Estimated by a model fitted to DFT

According to ML-predicted r2SCAN+rVV10, a TaN(10-10) (P-62m)/YPO₄(110) (I4₁/amd) stack (remark: this method failed a lab check: work of separation) has an interface separation energy of 2.43 J m-2.